Neural-network predictions for materials that may not exist.

We ran ML-r²SCAN+rVV10 on a stack of two MgOBr2 monolayers (remark: this method failed a lab check) and found that its W_sep is 0.22 J m-2.